Estimated by a model fitted to DFT

{"compound": "ZrB2(10-11) grown on BP(110)", "method": "estimated r2SCAN+rVV10", "remark": "this method failed a lab check: work of separation", "work of separation per unit area [J m-2]": 2.7}
{"compound": "YGe(001) grown on ZrSi(010)", "method": "estimated r2SCAN+rVV10", "work of separation per unit area [J m-2]": 1.9}
{"compound": "Al(001)/Mo-ended CuAl2-type Mo2B(001) interface", "method": "estimated r2SCAN+rVV10", "remark": "this method has passed no lab check, and failed one on pairs that react", "interface separation energy [J m-2]": 4.2}
{"compound": "Fm-3m CoSi2(111) on P-6m2 NbN(10-10)", "method": "estimated r2SCAN+rVV10", "work of separation per unit area [J m-2]": 2}
{"compound": "Ba3MgNb2O9(10-12) grown on tetragonal GeO2(110)", "method": "estimated r2SCAN+rVV10", "work of separation per unit area [J m-2]": 1.8}
{"compound": "Sn(100) grown on CsN3(110)", "method": "estimated r2SCAN+rVV10", "remark": "this method failed a lab check: work of separation", "work of separation per unit area [J m-2]": 0.1}
{"compound": "CuInSe2(101) grown on PbF2(110)", "method": "estimated r2SCAN+rVV10", "work of separation per unit area [J m-2]": 0.4}
{"compound": "Zr3Te(101) grown on Co2Al9(101)", "method": "estimated r2SCAN+rVV10", "work of separation per unit area [J m-2]": 2.8}
{"compound": "Fd-3m LiGa(111) on Pm-3m LuMg(100)", "method": "estimated r2SCAN+rVV10", "work of separation per unit area [J m-2]": 1.9}
{"compound": "ZrSi2(021) grown on TiSi2(010) (Cmcm)", "method": "estimated r2SCAN+rVV10", "work of separation per unit area [J m-2]": 2.7}
{"compound": "Imm2 Cu2GeTe3(121) on Fm-3m K2Se(111)", "method": "estimated r2SCAN+rVV10", "remark": "this method failed a lab check: work of separation", "work of separation per unit area [J m-2]": 0.5}
{"compound": "CoAl(100) grown on ScRh3(100)", "method": "estimated r2SCAN+rVV10", "work of separation per unit area [J m-2]": 6.2}
{"compound": "PtCoO2(0001) grown on Pd4S(110)", "method": "estimated r2SCAN+rVV10", "work of separation per unit area [J m-2]": 4.6}
{"compound": "LaRu2(100) grown on Ho(10-10)", "method": "estimated r2SCAN+rVV10", "work of separation per unit area [J m-2]": 3.5}
{"compound": "MnPS3(001) grown on Cs2PtCl6(100)", "method": "estimated r2SCAN+rVV10", "work of separation per unit area [J m-2]": 0.1}
{"compound": "Pm-3m PdCu3(110) on I-4 Cu2ZnSnS4(100)", "method": "estimated r2SCAN+rVV10", "remark": "this method failed a lab check: work of separation", "work of separation per unit area [J m-2]": 1.9}
{"compound": "Ag(111) grown on HgIn(01-12)", "method": "estimated r2SCAN+rVV10", "work of separation per unit area [J m-2]": 1.5}
{"compound": "Zr3AlN(010) grown on CsO(011)", "method": "estimated r2SCAN+rVV10", "remark": "this method failed a lab check: work of separation", "work of separation per unit area [J m-2]": 0.3}
{"compound": "Pm-3n Nb3Ge(110) on Pmmn Cu3Al(100)", "method": "estimated r2SCAN+rVV10", "work of separation per unit area [J m-2]": 3.5}
{"compound": "La2BiO2(103) grown on PtSn2(111)", "method": "estimated r2SCAN+rVV10", "work of separation per unit area [J m-2]": 0.9}
{"compound": "LaS(100) grown on CaAg(001)", "method": "estimated r2SCAN+rVV10", "work of separation per unit area [J m-2]": 0.9}
{"compound": "YSi(001) grown on Bi4Se3(0001)", "method": "estimated r2SCAN+rVV10", "work of separation per unit area [J m-2]": 1}
{"compound": "Pm-3m PrMg(110) on Fm-3m Ir(100)", "method": "estimated r2SCAN+rVV10", "work of separation per unit area [J m-2]": 4.4}
{"compound": "Pt(110) grown on TaN(10-10) (P-6m2)", "method": "estimated r2SCAN+rVV10", "work of separation per unit area [J m-2]": 3}